Machine-learning estimates, not calculations

I4/mcm Ta2Ni(110) on P6/mmm HfB2(0001)
functional: estimated r2SCAN+rVV10
interfacial work of separation: 7.46 J m⁻²

Pm-3m HoRh(100) on I41/amd Mo2N(001)
functional: estimated r2SCAN+rVV10
interfacial work of separation: 3.62 J m⁻²

I4/mmm Pt2Si(101) on I41/a BaWO4(101)
functional: estimated r2SCAN+rVV10
remark: this method failed a lab check: work of separation
interfacial work of separation: 0.52 J m⁻²

Fd-3m MgAl2O4(100) on P-43m Cu3NbSe4(100)
functional: estimated r2SCAN+rVV10
interfacial work of separation: 0.86 J m⁻²